Estimates, from a fitted model

# ML-estimated Vickers hardness [GPa]; ML-estimated thermal conductivity [W/m·K]; ML-estimated formation enthalpy [eV/atom]; ML-estimated Debye temperature [K]; ML-estimated melting temperature T_m [K]
Sb2CS, 1.93, 3.7, 0.20, 186, 754
Mn7CO12, 7.2, 3.2, -1.96, 478, 1441
PtAu, 1.24, 120, 0.03, 209, 1593
CsAs7, 1.92, 1.2, -0.16, 161, 755
Er2MgSi2, 6.5, 17, -0.74, 381, 1929
Ni4Pd, 1.32, 120, -0.03, 399, 1624
ZnGdCuS3, 2.64, 1.1, -1.39, 282, 1420
AlMo4C3 (space group P63/mmc), 5.5, 19, -0.20, 513, 2205